Neural-network predictions for real and hypothetical materials.

crystal  functional  remark  work of separation [J/m^2]
CaH2(001) (Pnma) grown on Ta3N5(001) (Cmcm)  ML-r²SCAN+rVV10  this method failed a lab check  1.92
MgCu2(100) (Fd-3m) grown on NiB(010) (Cmcm)  ML-r²SCAN+rVV10  this method failed a lab check  2.89
GdTaO4(001) (P2/c) grown on KErTe2(10-14) (R-3m)  ML-r²SCAN+rVV10  this method failed a lab check  0.74
ZrNi3(0001) (P63/mmc) grown on PrPt2(100) (Fd-3m), fit 2  ML-r²SCAN+rVV10  this method failed a lab check  3.45
CaF2(111) (Fm-3m) grown on ZrO2(100) (P42/nmc), fit 4  ML-r²SCAN+rVV10  this method failed a lab check  1.17
SrN6(011) (Fddd) grown on ZnAl2S4(110) (Fd-3m), fit 2  ML-r²SCAN+rVV10  this method failed a lab check  0.57
Zr2N2S(0001) (P63/mmc) grown on C(110) (Fd-3m), fit 4  ML-r²SCAN+rVV10  this method failed a lab check  2.05
TaGe2(0001) (P6222) grown on Ga4GeO8(20-1) (C2/m)  ML-r²SCAN+rVV10  this method failed a lab check  0.95
GaSe(0001) (P63/mmc) grown on LaAlO3(110) (Pm-3m)  ML-r²SCAN+rVV10  this method failed a lab check  0.33
Ti2GaN(0001) (P63/mmc) grown on Ca4Bi2O(001) (I4/mmm)  ML-r²SCAN+rVV10  this method failed a lab check  1.66
Im-3 IrP3(100) on I-4 Cu2ZnGeTe4(001)  ML-r²SCAN+rVV10  this method failed a lab check  1.27
MgMoO4(010) (C2/m) grown on CuGaSe2(101) (I-42d)  ML-r²SCAN+rVV10  this method failed a lab check  0.32
MoSi2(001) (I4/mmm) grown on ZnS(110) (F-43m)  ML-r²SCAN+rVV10  this method failed a lab check  0.95
Lu(10-11) (P63/mmc) grown on Bi12SiO20(100) (I23)  ML-r²SCAN+rVV10  this method failed a lab check  4.96
MgBr2(0001) (P-3m1) grown on MgPSe3(0001) (R-3)  ML-r²SCAN+rVV10  this method failed a lab check  0.20
CaS(100) (Fm-3m) grown on PrBr3(11-20) (P63/m)  ML-r²SCAN+rVV10  this method failed a lab check  0.19